1. NbP(101) (I4_1md) on BaMg2Bi2(0001) (P-3m1): ML-r2SCAN+rVV10 (remark: this method failed a lab check) W_sep 1.47 J m⁻²
2. Hg2TiS3 (C2/m), (20-1) surface: ML-r2SCAN meta-GGA surface energy per unit area 0.19 J m⁻²
3. amorphous silicon yttrium magnesium oxynitride (Si0.61Y0.32Mg0.07O1.077N0.462): ML-r2SCAN+rVV10 (remark: a learned potential made the glass) mass per unit volume 3.65 g/cm³
4. Co2SiP (Pbca), (001) surface: an ML model of the study of adsorption in HSE06 (starting from r2SCAN's structures) energy of adsorption of OH from the Heyd–Scuseria–Ernzerhof (HSE06) functional -0.57 eV
5. monolayer GaTe on CoSi2(110): ML-r2SCAN+rVV10 with HSE06 band edges (remark: this method failed a lab check) n-SBH 0.64 eV
6. largely disordered SrLu on a-ZrO2: ML-r2SCAN meta-GGA (remark: a learned potential made the glass; this method failed a lab check) effective work function of the metal on the dielectric 3.48 eV
7. BaPt2O5 (C2/m), (101) surface: ML-r2SCAN meta-GGA surface energy per unit area 0.93 J m⁻²
8. Sm2Zn3Pb2 (Ibam), (010) surface: ML-r2SCAN meta-GGA surface energy per unit area 0.86 J m⁻²